Estimates for ideal, clean interfaces

## P63/mcm Y5Ge3(0001) on Fm-3m Ag(100)
ML-estimated r2SCAN+rVV10 results
work of interfacial separation: 2.03 J m⁻²

## P63/mmc Zr3Al3C5(0001) on I41/amd Mo2N(001)
ML-estimated r2SCAN+rVV10 results
work of interfacial separation: 3 J m⁻²

## hexagonal LiPd(10-10)/cubic Rh2P(111) interface
ML-estimated r2SCAN+rVV10 results
work of interfacial separation: 2.71 J m⁻²

## R32 Ni3S2(21-31) on Cmce Ga(100)
ML-estimated r2SCAN+rVV10 results
work of interfacial separation: 0.92 J m⁻²

## SnSe(010) (Cmcm)/cubic BaSnO3(100) interface
ML-estimated r2SCAN+rVV10 results
work of interfacial separation: 1.16 J m⁻²

## orthorhombic Ga(001)/monoclinic La2SiO5(100) interface
ML-estimated r2SCAN+rVV10 results
remark: this method failed a lab check: work of separation
work of interfacial separation: 0.82 J m⁻²

## Sb(0001) bonded to Si2N2O(010) (sinoite type)
ML-estimated r2SCAN+rVV10 results
remark: this method failed its lab check
work of separation (WoS): 0.52 J m⁻²

## orthorhombic IrSi(101)/hexagonal Cd(10-10) interface
ML-estimated r2SCAN+rVV10 results
work of interfacial separation: 1.84 J m⁻²